Rough figures, taken from calculations and perturbed at random

compound & space group & case & method & remark & result \\
\hline
monoclinic HfO2 & P21/c & Si on Hf's site next to interstitial O & approximate HSE & - & binding energy (positive if they attract) (Si_Hf(0) + O_i(-2) → Si_Hf–O_i(-2)) 0.89 eV \\
4H-carborundum & - & pair made of a boron-for-silicon substitution and a magnesium-for-silicon substitution & approximate HSE & B_Si–Mg_Si can rearrange into a lower defect & binding energy (positive if they attract) (B_Si(-1) + Mg_Si(-2) → B_Si–Mg_Si(-3)) -1.17 eV \\
ordered Hf$_{0.5}$Zr$_{0.5}$O$_{2}$ & Pc & pair made of an yttrium-for-hafnium substitution and an yttrium-for-hafnium substitution, an ordered alloy & approximate HSE & - & binding energy (positive if they attract) (Y_Hf(-1) + Y_Hf(-1) → Y_Hf–Y_Hf(-2)) 0.09 eV \\
gallium mononitride & - & germanium diffusing interstitially, net charge +4 & approximate HSE & In r2SCAN a form with the displaced host atom further from the guest, or the host further rearranged, lies up to 0.5 eV below the lowest compact form & migration barrier (within the (0 0 1) plane) 1.77 eV \\